Neural-network predictions for known or invented materials (not simulated directly):

Within ML-HSE06, the (01-1) surface of C2H8F2CuN4 in P1 (from the bulk band edges) is found to have an electron affinity χ of 2.97 eV.